Formula  Method  Remark  Volumetric mass density [g/cm^3]
non-crystalline (ZnO)0.83(SiO2)0.17  ML-r2SCAN+rVV10  a learned potential made the glass  4.87